Surrogate-model predictions

[ML-estimated r²SCAN+rVV10] R-3m Ca2Pt3O8(0001) deposited on F-43m BP(111)B: W_sep = 2.33 J/m2
[ML-estimated r²SCAN+rVV10] P42/mnm Bi2MgO6(100) deposited on Pnma LaLuO3(100): W_sep = 1.95 J/m2
[ML-estimated r²SCAN+rVV10] Fd-3m LaPt2(111) deposited on Pnma GeS(100) (remark: this method failed a lab check: work of separation): W_sep = 1.65 J/m2
[ML-estimated r²SCAN+rVV10] Pm-3m TiIr3(100) on P63/mmc Ti2InN(0001): W_sep = 6.65 J/m2
[ML-estimated r²SCAN+rVV10] I4/mmm In(001) on P-6m2 MoC(11-20): W_sep = 2.27 J/m2
[ML-estimated r²SCAN+rVV10] Fd-3m ScNi2(110) deposited on P4/mmm MnPd(110): W_sep = 3.65 J/m2
[ML-estimated r²SCAN+rVV10] I4/mmm MoSi2(101) deposited on Pnma MoGe2(001): W_sep = 3.3 J/m2
[ML-estimated r²SCAN+rVV10] Pm-3m VIr3(111) on R-3m NiCl2(0001) (remark: this method failed a lab check: work of separation): W_sep = 0.36 J/m2
[ML-estimated r²SCAN+rVV10] Pbam Ru5Si3(100) deposited on P63/mmc V2AlC(0001): W_sep = 5.45 J/m2
[ML-estimated r²SCAN+rVV10] R-3m KErS2(0001) deposited on P21/m PbTi3O7(001): W_sep = 0.83 J/m2
[ML-estimated r²SCAN+rVV10] P6/mmm MgB2(0001) deposited on I41md NbAs(101): W_sep = 3.59 J/m2
[ML-estimated r²SCAN+rVV10] Fm-3m YB12(111) deposited on Im-3m Nb(110): W_sep = 6.95 J/m2
[ML-estimated r²SCAN+rVV10] P63/mmc PtSb(10-11) on I4/mmm Bi2O2Te(101) (remark: this method failed a lab check: work of separation): W_sep = 1.34 J/m2
[ML-estimated r²SCAN+rVV10] P42/mnm RuO2(100) deposited on I4/mmm Ca4P2O(001) (remark: this method failed a lab check: work of separation): W_sep = 1.74 J/m2
[ML-estimated r²SCAN+rVV10] Fm-3m K2S(111) deposited on F-43m BeSe(110): W_sep = 0.24 J/m2
[ML-estimated r²SCAN+rVV10] I4/mmm ZrH2(112) deposited on Fm-3m Au(110): W_sep = 2.59 J/m2
[ML-estimated r²SCAN+rVV10] P63/m Nb3S4(10-10) deposited on Cmcm BaPd(010): W_sep = 1.23 J/m2
[ML-estimated r²SCAN+rVV10] P6/mmm ZrB2(0001) on Fm-3m ScAs(100): W_sep = 2.93 J/m2
[ML-estimated r²SCAN+rVV10] Al3Sc(111)/corundum-type In2O3(11−20) (remark: this method failed a lab check: a work of adhesion's change between two substrates): W_sep = 2.31 J/m2
[ML-estimated r²SCAN+rVV10] P-3m1 Co2AlSi2(0001) on P63mc CdBr2(0001) (remark: this method failed a lab check: work of separation): W_sep = 0.26 J/m2
[ML-estimated r²SCAN+rVV10] Pnnm Pd2B(010) on Pa-3 RuTe2(100) (remark: this method failed a lab check: work of separation): W_sep = 1.65 J/m2
[ML-estimated r²SCAN+rVV10] Cmcm ScGe(010) deposited on Pnma PtSi(100): W_sep = 2.67 J/m2
[ML-estimated r²SCAN+rVV10] P21/m ZrTe3(001) deposited on P63/mmc LaSeF(10-10) (remark: this method failed a lab check: work of separation): W_sep = 0.24 J/m2
[ML-estimated r²SCAN+rVV10] Fm-3m TaN(100) on I4/mcm Ta2Ni(101): W_sep = 4.19 J/m2
[ML-estimated r²SCAN+rVV10] Pm-3m HfRu(110) deposited on Pm-3m ErMg(100): W_sep = 2.99 J/m2
[ML-estimated r²SCAN+rVV10] R-3m RbLuO2(0001) on Pm-3m CsBr(110): W_sep = 0.24 J/m2
[ML-estimated r²SCAN+rVV10] I4/mcm CoSn2(100) deposited on P63mc GaN(10-10) (remark: this method failed a lab check: work of separation): W_sep = 1.23 J/m2
[ML-estimated r²SCAN+rVV10] Fm-3m HfO2(111) deposited on Fm-3m MnO(100): W_sep = 1.33 J/m2
[ML-estimated r²SCAN+rVV10] R-3c Al2O3(01-12) on P2/c InNbO4(010): W_sep = 2.28 J/m2
[ML-estimated r²SCAN+rVV10] Fm-3m MgO(100) deposited on Pnma Ca2GeO4(100): W_sep = 0.63 J/m2
[ML-estimated r²SCAN+rVV10] P6422 TaSi2(0001) deposited on Pm-3m ScPd3(110): W_sep = 4.09 J/m2
[ML-estimated r²SCAN+rVV10] Fm-3m HfC(100) deposited on Fm-3m KI(100) (remark: this method failed a lab check: work of separation): W_sep = 0.32 J/m2